Ga2Se4Si [I222]; ML-r²SCAN+rVV10; effective mass of electrons 0.45 m_0
Cu3IrO6Rh2 [C2/m]; ML-r²SCAN; effective mass of electrons 0.98 m_0
CaO8Sr2V2 [C2/m]; ML-r²SCAN; effective mass of electrons 3.4 m_0
dilithium telluride (Li2Te) [Pnma]; ML-r²SCAN+rVV10; effective mass of electrons 0.48 m_0
BiO6RuTi [P312]; ML-r²SCAN+rVV10; effective mass of electrons 2.50 m_0
La3Mn6N3Se2Te4 [P-1]; ML-r²SCAN; effective mass of electrons 2.66 m_0
VO3 [P21/m]; ML-r²SCAN+rVV10, without spin-orbit coupling, over all directions; effective mass of electrons 2.51 m_0
BaAgBiF6 [P42nm]; ML-r²SCAN; effective mass of electrons 2.13 m_0